Estimates for ideal, clean interfaces

- Heusler Co<sub>2</sub>MnGe(111) on top of rhombohedral LiPb(11-20): ML-predicted r²SCAN+rVV10 interfacial work of separation 2.41 J/m²
- δ-Ni<sub>2</sub>Si(001) on top of hexagonal cobalt(0001): ML-predicted r²SCAN+rVV10 interfacial work of separation 3.95 J/m²
- Pm-3m ThRh3(100) on R-3m LiCoO2(10-14): ML-predicted r²SCAN+rVV10 (remark: this method failed a lab check: work of separation) interfacial work of separation 2.41 J/m²
- tetragonal niobium tetratelluride (100) on top of cubic TmAu(110): ML-predicted r²SCAN+rVV10 interfacial work of separation 1.6 J/m²
- tetragonal hafnium dihydride (101) on top of tetragonal yttrium disilicide (001): ML-predicted r²SCAN+rVV10 interfacial work of separation 2.28 J/m²
- hexagonal Ta<sub>2</sub>GaC(0001) on top of hexagonal titanium(0001): ML-predicted r²SCAN+rVV10 interfacial work of separation 5.09 J/m²
- cubic SnF<sub>3</sub>(100) on top of orthorhombic scandium(III) sulfide (001): ML-predicted r²SCAN+rVV10 interfacial work of separation 0.7 J/m²
- trigonal palladium thiophosphate (0001) on top of trigonal calcium iodide (0001): ML-predicted r²SCAN+rVV10 interfacial work of separation 0.11 J/m²
- I4/mcm Zr2Ni(110) on Fd-3m YNi2(111): ML-predicted r²SCAN+rVV10 interfacial work of separation 4.27 J/m²
- monoclinic lanthanum niobate (110) on top of hexagonal InGaO<sub>3</sub>(0001): ML-predicted r²SCAN+rVV10 interfacial work of separation 1.59 J/m²
- C2/m Ni3Sn4(20-1) on Pm-3m TmAu(100): ML-predicted r²SCAN+rVV10 interfacial work of separation 2.83 J/m²
- P4/mmm MnAl(201) on R-3m RbErO2(10-14): ML-predicted r²SCAN+rVV10 (remark: this method failed a lab check: work of separation) interfacial work of separation 1.23 J/m²
- Pm-3m CuAu3(111) on Fm-3m Al(111): ML-predicted r²SCAN+rVV10 interfacial work of separation 2.87 J/m²
- tetragonal germanium dioxide (110) on top of tetragonal copper indium sulfide (101): ML-predicted r²SCAN+rVV10 interfacial work of separation 1.08 J/m²
- tetragonal VNi<sub>3</sub>(001) on top of pyrochlore lanthanum stannate (100): ML-predicted r²SCAN+rVV10 (remark: this method failed a lab check: work of separation) interfacial work of separation 1.95 J/m²
- hexagonal niobium disilicide (0001) on top of hexagonal ruthenium(10-11): ML-predicted r²SCAN+rVV10 interfacial work of separation 5.46 J/m²
- tetragonal dihafnium silicide (211) on top of tetragonal zirconium dihydride (101): ML-predicted r²SCAN+rVV10 interfacial work of separation 2.71 J/m²
- Ba(110) on Ti2N(110) (anti-rutile structure): ML-predicted r²SCAN+rVV10 (remark: this method has passed no lab check, and failed one on pairs that react) interfacial work of separation 1.69 J/m²
- tetragonal zirconium dihydride (112) on top of orthorhombic Si<sub>2</sub>CN<sub>4</sub>(100): ML-predicted r²SCAN+rVV10 (remark: this method failed a lab check: work of separation) interfacial work of separation 2.03 J/m²
- MAX-phase V<sub>2</sub>GaC(0001) on top of cubic rubidium fluoride (100): ML-predicted r²SCAN+rVV10 (remark: this method failed a lab check: work of separation) interfacial work of separation 0.4 J/m²
- cementite-type Cr<sub>3</sub>C(010) on top of tetragonal strontium orthotitanate (110): ML-predicted r²SCAN+rVV10 (remark: this method failed a lab check: work of separation) interfacial work of separation 2.28 J/m²
- monoclinic Sr<sub>2</sub>Ru<sub>3</sub>O<sub>10</sub>(100) on top of hexagonal niobium gallium carbide (0001): ML-predicted r²SCAN+rVV10 interfacial work of separation 5.16 J/m²
- P4/mmm FePd(001) on P-3m1 ZrS2(0001): ML-predicted r²SCAN+rVV10 (remark: this method failed a lab check: work of separation) interfacial work of separation 2.36 J/m²
- K(110) on ZrSi(210) (FeB structure): ML-predicted r²SCAN+rVV10 (remark: this method has passed no lab check, and failed one on pairs that react) interfacial work of separation 0.9 J/m²
- cubic HfW<sub>2</sub>(100) on top of bcc sodium(100): ML-predicted r²SCAN+rVV10 interfacial work of separation 1.63 J/m²
- cubic SrHg(110) on top of tetragonal Zr<sub>3</sub>Te(100): ML-predicted r²SCAN+rVV10 interfacial work of separation 1.75 J/m²
- P21/m TaSe3(001) on Pm-3m LaPd3(110): ML-predicted r²SCAN+rVV10 interfacial work of separation 1.8 J/m²
- P63/mmc TiSe(10-10) on R-3m RbTbSe2(10-11): ML-predicted r²SCAN+rVV10 (remark: this method failed a lab check: work of separation) interfacial work of separation 0.4 J/m²
- tetragonal lutetium phosphate (100) on top of trigonal samarium oxysulfide (0001): ML-predicted r²SCAN+rVV10 interfacial work of separation 1.33 J/m²
- Y(0001) on Ca-ended CaSnO3(010) (orthorhombic perovskite structure): ML-predicted r²SCAN+rVV10 (remark: this method failed a lab check: a work of adhesion's change between two substrates) interfacial work of separation 1.76 J/m²
- Pt(111) on NiSi(210) (MnP structure): ML-predicted r²SCAN+rVV10 (remark: this method has passed no lab check, and failed one on pairs that react) interfacial work of separation 3.96 J/m²
- Fm-3m Ir(111) on I-42m Cu2ZnGeS4(103): ML-predicted r²SCAN+rVV10 (remark: this method failed a lab check: work of separation) interfacial work of separation 2.08 J/m²